Values estimated by a neural network for real and hypothetical materials (not first-principles results)

When orthorhombic Y2ZrS5 [Pnma] is calculated with ML-r2SCAN, the electron polaron coupling constant α is 1.14.